Be₃(TaO₄)₂·2H₂O in C2/c / ML-r2SCAN meta-GGA / valence-band hole effective mass 6 m₀
amorphous Al50Si50 oxynitride with 80% N / ML-r2SCAN+rVV10 (remark: a learned potential made the glass) / elastic modulus 226 GPa
tungsten mononitride (0001) (P-6m2) deposited on hafnium silicate (100) (I4₁/amd) / ML-r2SCAN+rVV10 with HSE06 band edges (remark: this method failed a lab check) / n-type Schottky barrier 2.5 eV
amorphous Si74Al18Sr8 oxide / ML-r2SCAN with HSE06's shift (remark: a learned potential made the glass; this method failed a lab check) / predicted optical band gap (Tauc) 6.9 eV
BaAg2O4 in I41/a / ML-HSE06 hybrid DFT / predicted band gap 2.4 eV
HfIrAg (102) surface in Pnma / ML-r2SCAN meta-GGA / work function Φ 4.1 eV
KSb(SeO₄)₂ in P2₁/c / ML-r2SCAN meta-GGA / effective mass of electrons 1.5 m₀
bcc Bi, dilute limit of Mn doping / ML-r2SCAN meta-GGA / solution energy relative to the elemental solute 0.5 eV